Estimated by a model fitted to DFT

ML-estimated r2SCAN predicts that interstitially diffusing Sn [0] in ZrSiO4 (I41/amd) (zircon-type) has a migration barrier of 0.38 eV.
ML-predicted r2SCAN gives B migration by the interstitial mechanism in GeO2 (P3121) (α-quartz, charge +3) an activation energy for migration of 0.87 eV.
ML-r2SCAN gives interstitially diffusing Be in charge state 0 in AlAs (zinc-blende) a migration energy of 0.66 eV.
ML-estimated r2SCAN predicts that interstitial Ta diffusion in HfSiO4 (I41/amd) (zircon-type, charge +1) has a rate-limiting migration barrier of 1.01 eV.